Estimates, from a fitted model

Columns: ML-estimated compression modulus [gigapascals]; ML-estimated shear modulus [GPa]; ML-estimated Young's modulus [gigapascals]
SmB2N2 145 105 250
BaTiGe3O9 101 46.7 130
YbBiMoP4O16 62 36.1 90
Fe2.925Ba0.0729Sr0.0081Mg0.069Al1.9Si3O12 175 93 230
Sb3BrO 29.9 14.9 37
AlP0.19Sb0.81 63 33.5 80
Fe2.7495Sc0.1755Ca0.081Mg0.069Al1.9Si3O12 179 95 240
BaFe2P9 92 76 180